ML-DFT (PBEsol) predicts that PrNiGe2 [Cmcm] has a bulk modulus of 108 GPa. ML-r²SCAN on a learned potential's paths gives interstitial Ag (Ag(i)) diffusion in rhombohedral AgAlSe2 [R-3m] (path: the easiest) a migration barrier of 0.07 eV. ML-r2SCAN meta-GGA gives largely disordered Si3Rh in contact with a-SiO2 (remark: a learned potential made the glass; this method failed a lab check) an effective work function of 4.16 eV. ML-r2SCAN meta-GGA predicts that the Rh_P + P_Rh antisite pair in tetragonal Rh2InP2 [I4/mmm] (charge: 0) has an energy to exchange two nearby atoms of 2.39 eV. ML-r²SCAN with HSE06 band edges predicts that Cu on Pt's site in DyCuPtS3 [P212121] (in the growth that favours it most) (remark: further charges may be stable) has a formation energy with Fermi level in mid gap of 0.30 eV. ML-r2SCAN meta-GGA predicts that tetragonal FeCo4Ni4 [I4/mmm] has a plasma frequency of 6.37 eV. ML-r²SCAN+rVV10 predicts that the (010) monoclinic C7H6AgN5 surface [P21/c] has an ionization energy of 5.51 eV. ML-r²SCAN with HSE06 band edges predicts that a F(O) center in barite (BaSO4) (remark: further charges may be stable) has a transition level above valence band (+1/0) of 3.45 eV. ML-r²SCAN with HSE06's shift predicts that a-Si0.79Al0.21O0.375N1.013 (remark: a learned potential made the glass; this method failed a lab check) has a predicted Tauc gap of 4.85 eV. ML-r2SCAN meta-GGA gives the (041) orthorhombic CrPd6Cu5 surface [Cmmm] a work function of 4.63 eV. ML-RPBE predicts that the (001) orthorhombic FeRh5Ga6 surface [Immm] has an adsorption energy of S by RPBE of -0.86 eV. ML-r²SCAN+rVV10 predicts that amorphous Si47Se43Pb10 (remark: a learned potential made the glass) has a density of 3.83 g/cm³. ML-r2SCAN meta-GGA gives hexagonal Y3NiInS7 [P63] (temp. 300 K) an isotopically pure lattice thermal conductivity of 1.34 W/(m K). ML-r2SCAN meta-GGA predicts that cubic AgHfF6 [Fm-3m] has an electronic permittivity of 2.66. ML-r²SCAN+rVV10 gives CoAl (110) deposited on MoC (10−10) (remark: this method failed a lab check) a work of separation of 4.47 J/m². ML-r²SCAN+rVV10 with HSE06 band edges predicts that an Al(i) center in orthorhombic LaBiTe3 [Cmcm] (in the growth regime where the defect forms most readily) (remark: further charges may be stable) has a formation energy with Fermi level in mid gap of 1.32 eV.